Surrogate-model predictions

| Compound | Method | Remark | Result |
|---|---|---|---|
| Au2Bi/SiGe(001) stack | ML-r²SCAN with HSE06 band edges | this method failed a lab check | n-type Schottky barrier 0.79 eV |
| orthorhombic AuSn4(010)/tetragonal BaMoO4(001) stack | ML-r²SCAN+rVV10 | this method failed a lab check | work of separation per unit area 0.36 J m-2 |